At the ML-HSE06 level, SrRhSbO6 in P-1 shows an optical dielectric constant of 4.9.
At the ML-r2SCAN and r2SCAN+rVV10 level, In4CdP4Te in R3m, rhombohedral shows a static dielectric constant of 13.